Zr7Nb8CuC16 (P-1, #2) was studied in ML-r²SCAN, where its D(E_F) equals 0.27 per eV per atom.